Rough figures, taken from calculations and perturbed at random.

Using approximate r2SCAN, we find that the shift of the band offsets (GaP less Si) for carbon occupying the silicon site at the interface of GaP grown on (001)-oriented silicon (areal density 1.69 × 10¹⁴ cm⁻²) is about 0.01 eV.
Within approximate PBE0, the transition level above valence band (+2/0) for a H–H defect pair (H_i–H_i) in sinoite (disilicon dinitride oxide) comes to 2.03 eV.
When Cd substituting for Ga or In at the In0.5Ga0.5As/InP(001) interface (areal density 1.43 × 10¹⁴ cm⁻²) is treated with approximate HSE06, the partition energy (inside In0.5Ga0.5As less inside InP) is -0.36 eV.
Result for the PtTe2/PtSe2 vdW heterojunction (remark: this method failed a lab check: barrier for holes), approximate r2SCAN+rVV10 with HSE06 band edges level, hole barrier from the lower sheet into the upper: about -1.00 eV.
For I-42m Cu2HgSiTe4(001) on Pnma MoO3(100), the work of separation at the approximate r2SCAN+rVV10 level of theory is 0.59 J/m².
According to approximate HSE06 + SOC, the shift of the electron barrier for the Si/amorphous Ti0.33Si0.67 interface (sample 1) with S in place of Si at site 1 of layer 1 (neighboring atoms: 2 Ti and 3 Si) equals about -0.29 eV.
Result for Al0.125Ga0.875Sb/In0.8125Al0.1875As0.75Sb0.25 on GaSb(001), approximate HSE06 + SOC level, electron barrier from the first layer into the second: -1.0 eV.
Within the approximate HSE06 approximation, the metastable transition level below conduction band (-2/-3) for a F–vacancy defect pair (F_O–v_O) in cubic scandium(III) oxide takes the value about 0.12 eV.
Applied to an Al vacancy defect (v_Al) in theta-aluminium oxide (C2/m, #12) (remark: v_Al(-3) may not be converged), approximate r2SCAN gives the transition level above valence band (-2/-3) as 1.5 eV.
[approximate r2SCAN] The transition level above valence band (+2/0) for a Ga–In defect pair (Ga_Cd–In_Cd) in cadmium(II) telluride is 1.3 eV.
We report the approximate HSE06 + SOC hole barrier from the first layer into the second for Ga0.125Al0.875Sb/Ga0.3125Al0.6875Sb on a (110) InAs substrate as about -0.06 eV.
For reference, the approximate r2SCAN shift of the band offsets (Al0.5Ga0.5As less GaAs) for Fe substituting for Al or Ga at the Al0.5Ga0.5As/GaAs(001) interface (areal density 1.56 × 10¹⁴ cm⁻²) is about 0.04 eV.
If you need the metastable transition level below conduction band (+3/+2) for an Al–vacancy defect pair (Al_Zn–v_Se) in zinc(II) selenide, approximate HSE06 gives about 1.18 eV.
The approximate HSE06 prediction for the segregation energy (from the interior of InP) of Ge substituting for Ga or In at the In0.5Ga0.5As/InP(001) interface (areal density 1.43 × 10¹⁴ cm⁻²) is -0.17 eV.
Density functional theory with approximate r2SCAN (VASP, relaxed) puts the segregation energy from the bulk for Ga_Ge at the a-Ti0.50(Si,Ge)0.50/Si0.5Ge0.5 contact (plane 4, site 4, 2 Ge + 2 Si neighbours, sample 1) at -0.51 eV.
